Values estimated by a neural network for possibly hypothetical materials

Calculations on triclinic Ca8Mo15O32Se (space group P1, #1) with ML-PBEsol+U yield an ε_inf of 5.2.
Calculations on Hg on the Cd site (HgCd) in orthorhombic HgCd2SeS2 (space group Cmc2_1, #36) (in the growth that favours it most) with ML-r²SCAN+rVV10 with HSE06 band edges (remark: further charges may be stable) yield a defect formation energy E^f for a mid-gap Fermi level of 0.1 eV.
With an ML model of an optimally tuned hybrid with spin-orbit coupling, we obtain for hexagonal CsGdTeSe (space group P6_3mc, #186) an estimated E_gap of 2.5 eV.
With ML-r²SCAN+rVV10, we obtain for zircon-type terbium vanadate (100)/loellingite iron diarsenide (001) (remark: this method failed a lab check) a work per unit area to separate the interface into two free surfaces of 1.0 J/m^2.
Calculations on a dilute solid solution of chromium in rhombohedral bismuth (Bi) (space group R-3m, #166) with ML-r²SCAN+rVV10 yield an E_sol relative to the pure solute element of 1.6 eV.
Calculations on trigonal magnesium iodide (0001) grown on rhombohedral Ca2PI(0001) with ML-r²SCAN+rVV10 with HSE06 band edges yield a valence band lineup (film measured from the substrate) of -1.2 eV.
Calculations on monoclinic Hf12Ti9Ir2Ru intermetallic (space group Pm, #6) with ML-r2SCAN yield a shear modulus G of 53 GPa.
With ML-r2SCAN, we obtain for rhombohedral Cd2Sc2Se5 (cadmium scandium selenide) (space group R3m, #160) a bulk elastic modulus of 53 GPa.
Calculations on Ti2MnGa5 (space group P4/mmm) with ML-r2SCAN yield a bulk elastic modulus of 111 GPa.
With ML-r²SCAN with HSE06 band edges, we obtain for substitutional La on the O site (LaO) in triclinic Ti3PdO8 (titanium palladium oxide) (space group P-1, #2) (remark: further charges may be stable) a (1+/0) defect level above the top of the valence band of 1.8 eV.
Calculations on the iridium(111)/h-BN monolayer junction with ML-r²SCAN+rVV10 with HSE06 band edges (remark: this method failed a lab check) yield an n-type Schottky barrier of 3.8 eV.
Calculations on the (100) facet of monoclinic Sr2Hf3O8 (strontium hafnium oxide) (space group C2/m, #12) with ML-r2SCAN yield an E_ads(F) from r2SCAN of 1.2 eV.